Estimated by a model fitted to DFT

When interstitial vanadium next to a Ta-on-Al substitution in wurtzite aluminum nitride is calculated with surrogate HSE06 (remark: shallow levels aren't counted), the charge-state transition level (+1/0) under the CBM is 1.28 eV.
We ran surrogate HSE06 on a single C vacancy adjacent to the Se_C substitutional defect in 4H-SiC (P63mc) (remark: shallow levels aren't counted) and found that its transition level below conduction band (+4/+3) is 2.62 eV.
When the Ca_Be-F_i complex in wurtzite BeO is calculated with ML-HSE06, the stabilization energy of the pair in Ca_Be(0) + F_i(-3) → Ca_Be–F_i(-3) is 1.97 eV.
When Sb occupying one Ti site and a vacant Ti site side by side in anatase TiO2 (I41/amd) is calculated with ML-estimated HSE06, the binding energy (attraction positive) for Sb_Ti(+1) + v_Ti(0) → Sb_Ti–v_Ti(+1) is 0.36 eV.
When the N_C-Ni_i pair in diamond (C) is calculated with ML-HSE06, the binding energy (positive if they attract) (N_C(0) + Ni_i(0) → N_C–Ni_i(0)) is 2.05 eV.
We ran ML-estimated HSE06 on interstitial Li beside La replacing a Ge atom in alpha-quartz GeO2 and found that its binding energy (attraction positive) for La_Ge(+1) + Li_i(+1) → La_Ge–Li_i(+2) is 0.23 eV.
We ran ML-predicted HSE06 on the Ti_Ga-K_i complex in beta-Ga2O3 (C2/m) and found that its binding energy (positive if they attract) (between neutral defects) is 0.07 eV.
We ran estimated HSE06 on an interstitial K atom as a nearest neighbour of the N-on-O substitution in monoclinic HfO2 (P21/c) (remark: shallow levels aren't counted) and found that its +5/+3 thermodynamic level (from VBM) is 1.19 eV.
We ran estimated r2SCAN on C migration by the interstitial mechanism in SiO2 (P3221) (α-quartz, charge -2) and found that its diffusion barrier is 2.04 eV.
We ran ML-predicted HSE06 on the nearest-neighbour configuration of one Zn atom in place of a host Mg atom and Ga at a site normally held by Mg in rock-salt MgO and found that its pair binding energy (Ga_Mg(+1) + Zn_Mg(0) → Ga_Mg–Zn_Mg(+1)) is 0.09 eV.
We ran ML-HSE06 on the Sn_Ti-Zr_Ti pair in antiferrodistortive SrTiO3 and found that its complex binding energy with E_F at the host's own trapped hole's level is -0.17 eV.
We ran surrogate HSE06 on a complex of the Li_i defect and the N_O substitutional defect at nearest-neighbour separation in θ-Al2O3 (remark: shallow levels aren't counted) and found that its transition level above valence band (+1/0) is 1.78 eV.
We ran ML-predicted r2SCAN on Br on Au moving with a neighbouring V_Au in fcc Au and found that its rate-limiting migration barrier is 0.54 eV.
When substitutional F on the N site as a nearest neighbour of substitutional I on the N site in bulk hexagonal BN is calculated with ML-estimated HSE06, the binding energy (attraction positive) for F_N(+2) + I_N(+2) → F_N–I_N(+4) is -2.13 eV.
We ran surrogate HSE06 on the Ge_Ga substitutional defect in the first coordination shell of interstitial Ni in wurtzite GaN (P63mc) and found that its energy released by the reaction Ge_Ga(+1) + Ni_i(0) → Ge_Ga–Ni_i(+1) is 0.04 eV.
When As on B's site next to Lu on B's site in cubic BAs (F-43m) is calculated with ML-estimated HSE06 (remark: shallow levels aren't counted), the ε(+1/0) referenced to the valence band edge is 1.23 eV.
We ran ML-predicted HSE06 on one Li atom in place of a host Si atom paired with a single B atom replacing Si at nearest-neighbour distance in Si2N2O (Cmc21) (remark: shallow levels aren't counted) and found that its E(-1/-2) − E_VBM is 2.2 eV.
When Ca on the Y site next to Zn in place of one Y atom in bixbyite Y2O3 is calculated with ML-estimated HSE06 (remark: shallow levels aren't counted), the ε(+1/0) above the valence band maximum is 0.72 eV.
We ran ML-estimated HSE06 on a complex of Y on the In site and an extra, interstitial Ni atom in bixbyite In2O3 (Ia-3) and found that its binding energy (positive if they attract) (Y_In(0) + Ni_i(0) → Y_In–Ni_i(0)) is 0.1 eV.
We ran ML-HSE06 on F occupying one O site next to Be at a site normally held by Sn in romarchite (SnO) and found that its binding energy in the neutral charge state is 0.59 eV.
We ran ML-HSE06 on a complex of a N atom occupying a Ge site and a Na interstitial in zinc-blende SiGe (an ordered alloy) and found that its binding energy (positive if they attract) (between neutral defects) is 1.3 eV.
When W substituting for In and N substituting for P side by side in zinc-blende InP (F-43m) is calculated with surrogate HSE06 (remark: shallow levels aren't counted), the thermodynamic +1/0 level above the valence band is 1.2 eV.
When the +1 state of Br on interstitial sites in YOF (R-3m) (rhombohedral) is calculated with ML-estimated r2SCAN, the activation energy for migration is 1.1 eV.
We ran surrogate HSE06 on Mn occupying one Hf site adjacent to Ga substituting for Hf in Hf0.5Zr0.5O2 in hafnia's polar orthorhombic form, with Hf and Zr in alternate (001) planes and found that its energy lowering upon pairing, Ga_Hf(-1) + Mn_Hf(-3) → Ga_Hf–Mn_Hf(-4) is -0.2 eV.